Calculated results with some random noise added

At the approximate HSE06 level, the Sr_Hf-Ta_Hf complex in monoclinic HfO2 in P21/c shows a fixed-charge binding energy for Sr_Hf(-2) + Ta_Hf(+1) → Sr_Hf–Ta_Hf(-1) of 0.15 eV. According to approximate HSE06, the +1 state of the interstitial Ag atom in 4H-SiC has a migration energy (within the (0 0 1) plane) of 1.22 eV. At the approximate HSE06 level, a phosphorus atom occupying a silicon site next to a vacant oxygen site in α-quartz SiO2 shows a reaction energy gain for P_Si(+1) + v_O(0) → P_Si–v_O(+1) of 0.75 eV. According to approximate HSE06, the O vacancy in HfZrO4 in Pc (an ordered alloy) has a ε(+1/0) referenced to the valence band edge of 3.66 eV. According to approximate HSE06, a nearest-neighbor pair of a Cu interstitial and N in place of one O atom in corundum (Al2O3) has a binding energy, neutral complex from neutral partners of 5.92 eV. At the approximate HSE06 level, substitutional N on the Se sublattice beside a N_Se substitution in sphalerite ZnSe shows a binding energy (positive if they attract) (N_Se(-1) + N_Se(-1) + 5 h⁺ → N_Se–N_Se(+3)) of 3.44 eV. According to approximate HSE06, hafnium substituting for zirconium paired with substitutional silicon on the zirconium sublattice in monoclinic ZrO2 has a ε(+1/0) referenced to the valence band edge of 1.32 eV. According to approximate HSE06, the As-on-Si substitution with substitutional P on the Si site as its nearest neighbour in diamond cubic Si in Fd-3m has a complex binding energy, As_Si(+1) + P_Si(+1) + 2 e⁻ → As_Si–P_Si(0) of -0.14 eV.